Machine-learning estimates, not calculations

alpha-Ge, complex of interstitial potassium and a substitutional sulfur atom; ML-HSE06 hybrid DFT (remark: shallow levels aren't counted); (+/0) defect level above the top of the valence band: 0.74 eV
HfO2 in No. 29, complex of sodium replacing hafnium and nitrogen replacing oxygen; ML-HSE06 hybrid DFT (remark: shallow levels aren't counted); (-/2-) defect level above the top of the valence band: 2.55 eV
ordered Hf0.5Zr0.5O2 in No. 7, complex of interstitial nitrogen and manganese replacing hafnium, atomically ordered alloy; ML-estimated HSE06 hybrid DFT; complex binding energy for Fermi energy at mid-gap (isolated defects minus complex): 0.67 eV
bixbyite In2O3, complex of tin replacing indium and selenium replacing oxygen; surrogate HSE06 hybrid DFT; complex binding energy for Fermi level at the host's own trapped hole's level (isolated defects minus complex): -1.91 eV